# Predictions of a model fitted to DFT for known or invented materials

Calculations on Cu_N in Ag3NSeO3 [R3c, No. 161] with ML-DFT-HSE06 (remark: further charges may be stable) yield a (+/0) CTL above the VBM of 0.71 eV.
With ML-DFT-r2SCAN, we obtain for the (301) facet of PdNiSe [Pnma, No. 62] an electron work function of 4.95 eV.
With ML-r2SCAN+rVV10, we obtain for the (001) facet of ScBa3Sb3 [P2_1/c, No. 14] (from the bulk band edges) an ionization energy of 3.24 eV.
Calculations on Zn0.1875Cd0.8125S0.625Se0.375/CdSe on Zn0.625Cd0.375Se(001) with ML-HSE06 + SOC (remark: this method failed a lab check) yield a VBO (first layer − the second layer) of -0.42 eV.
With ML-DFT-r2SCAN, we obtain for largely disordered Tc3Pb on amorphous HfO2 (remark: a learned potential made the glass) a W_sep (unrelaxed) of 0.98 J m-2.
With ML-DFT-r2SCAN, we obtain for AlZnRaSbTe2 [Imm2, No. 44] a shear modulus of elasticity of 19.3 GPa.
With ML-DFT-r2SCAN, we obtain for La3Y3Mg4Co9Pt [I4mm] a predicted bandgap of 0.00 eV.
Calculations on MgSeO4 [P2_1/c, No. 14] with ML-DFT-r2SCAN yield an effective hole mass of 4.0 m₀.